Properties predicted by machine learning for possibly hypothetical materials:

Task: estimate the ML-DFT (r2SCAN) result for a dilute Ag impurity in Pt (space group Fm-3m).
Answer: impurity solution energy relative to its pure element 0.06 eV

Q: What does ML-r2SCAN+rVV10 with HSE06 band edges give for a tetragonal TaP (001)/SiO2 (101) [P41212] stack (remark: this method failed a lab check)?
A: The Ec − EF at the interface is 2.61 eV.

Q: What does ML-r2SCAN+D3 give for amorphous Ge8Sb15Ga7S70 (remark: a learned potential made the glass)?
A: The formation energy is -0.22 eV per atom.

Task: estimate the ML-r2SCAN with HSE06 band edges result for a Fe3Si/Si (110) Schottky contact, with F segregation (remark: this method failed a lab check).
Answer: Ec − EF at the interface 0.43 eV

Task: estimate the ML-r2SCAN+rVV10 result for YB-terminated aluminium diboride-structured YB2 (11−21) covered by Cu (001) (remark: this method failed a lab check).
Answer: work of separation 2.97 J m⁻²

Task: estimate the ML-DFT (r2SCAN) result for the (112) surface plane of PdF4 (space group I41/amd) (from the bulk band edges).
Answer: E_vac − E_VBM 9.73 eV

Task: estimate the ML-r2SCAN+rVV10 result for the (010) surface plane of K2GeTeS2 (space group C2/m).
Answer: E_vac − E_VBM 4.39 eV

Task: estimate the ML-DFT (r2SCAN) result for Os and Al on each other's sites in Er2OsAl3 (space group P63/mmc) (charge: 0).
Answer: ΔE for site exchange of a nearby atom pair 1.66 eV

Task: estimate the ML-r2SCAN+rVV10 result for a-Ge39S19Te42 (remark: a learned potential made the glass).
Answer: formation energy -0.03 eV per atom

Task: estimate the ML-r2SCAN+rVV10 result for SiO2 (0001) (quartz type) covered by Na (110) (remark: this method failed a lab check).
Answer: work of separation 0.19 J m⁻²

Task: estimate the ML-r2SCAN+rVV10 with HSE06 band edges result for a trigonal SrMg2N2 (0001)/trigonal SiO2 (01-11) stack.
Answer: VBO (film − the substrate) 3.75 eV

Task: estimate the ML model of a dielectric-dependent hybrid + SOC result for β-AlGaO3/β-AlIn0.25Ga0.75O3 on β-Al1.5In0.25Ga0.25O3(001) (remark: this method failed a lab check).
Answer: VBO (first layer − the second layer) -0.02 eV

Q: What does ML-r2SCAN+rVV10 give for a Ruddlesden-Popper Ca3Ti2O7 (110)/body-centered tetragonal In (101) junction (remark: this method failed a lab check)?
A: The work of separation is 0.72 J m⁻².

Q: What does ML-hybrid DFT (HSE06) give for Li3Ac3Te2O12 (space group Ia-3d)?
A: The estimated band-gap energy is 4.89 eV.

Task: estimate the ML-r2SCAN+U result for PbMn3(P2O7)2 (space group P21/c).
Answer: effective mass (holes) 20.1 m₀

Q: What does ML-r2SCAN+rVV10 give for monolayer antimonene on HfTe2?
A: The Wad (unrelaxed) is 0.22 J m⁻².

Q: What does ML-r2SCAN+U+rVV10 give for Tl2MnCl4 (space group P21/m)?
A: The electron effective mass is 0.71 m₀.

Q: What does ML-DFT-PBEsol give for Y2MnBBi (space group Cmmm)?
A: The formation energy per atom is -0.49 eV per atom.

Q: What does ML-r2SCAN+rVV10 give for OsSbAs (space group Pmn21)?
A: The formation energy per atom is -0.14 eV per atom.

Task: estimate the ML-DFT (r2SCAN) result for LiSnAs (space group P63mc).
Answer: bulk elastic modulus 35.2 GPa

Q: What does ML-RPBE give for the (10-13) surface plane of MoNiAs2 (space group P63/mmc)?
A: The E_ads(O) from RPBE is -0.08 eV.

Task: estimate the ML-HSE06 + SOC result for the AlAs1−xSbx (x = 0.9375)–In0.3125Ga0.6875As0.1875Sb0.8125 heterointerface, strained to GaSb (110) (remark: this method failed a lab check).
Answer: CBO (second layer − the first layer) -0.74 eV

Q: What does ML-r2SCAN+rVV10 give for a two-layer OsSeS slab (remark: this method failed a lab check)?
A: The work of separation is 0.440 J m⁻².

Q: What does ML-DFT (r2SCAN) give for a Ta2Co/BeTe (001) Schottky contact?
A: The interfacial energy per unit area (γ_int) is 1.27 J m⁻².